Machine-learning estimates, not calculations

4H-SiC in P63mc, Ga on Si's site next to interstitial Li
functional: surrogate HSE06
E_bind (E_F at the CBM, positive if bound): 0.7 eV

2H-MoS2 in P63/mmc, Be on Mo's site next to interstitial Cu
functional: surrogate HSE06
E_bind (E_F at the CBM, positive if bound): 1.67 eV

monoclinic ZrO2, Ni–vacancy defect pair (Ni_i–V_Zr)
functional: estimated HSE06
E_bind (V_Zr′′′′ + Ni_i^× ⇌ (V_Zr-Ni_i)′′′′, positive if bound): 1.8 eV

wurtzite ZnO, Y–Al defect pair (Y_Zn–Al_Zn)
functional: ML-predicted HSE06
E_bind (neutral defects, positive if bound): -0.42 eV

baddeleyite-type HfO2, Nb–Ag defect pair (Nb_Hf–Ag_Hf)
functional: surrogate HSE06
E_bind (Ag_Hf′′′ + Nb_Hf′ ⇌ (Ag_Hf-Nb_Hf)′′′′, positive if bound): -0.5 eV

ordered Hf0.5Zr0.5O2 in Pc, monoclinic, vacancy–Be defect pair (V_O–Be_Hf), modeled as an ordered alloy
functional: surrogate HSE06
E_bind (Be_Hf′′ + V_O^• ⇌ (Be_Hf-V_O)′, positive if bound): 1.11 eV

MgO in Fm-3m, cubic, Mn–vacancy defect pair (Mn_i–V_O)
functional: ML-predicted HSE06
E_bind (V_O^• + Mn_i^•• ⇌ (V_O-Mn_i)^•••, positive if bound): 0.04 eV

β-Si3N4, C–Br defect pair (C_N–Br_N)
functional: ML-HSE06
E_bind (E_F at the VBM, positive if bound): -0.78 eV